Machine-learning estimates, not calculations

formula & method & remark & ideal work of separation [J/m2] \\
\hline
cubic AuZn(111) grown on hexagonal YGa$_2$(10$\bar{1}$1) & surrogate r2SCAN+rVV10 & - & 2.37 \\
Pm-3m MgAu(100) on Fm-3m CaF2(111) & surrogate r2SCAN+rVV10 & this method failed a lab check: work of separation & 0.75 \\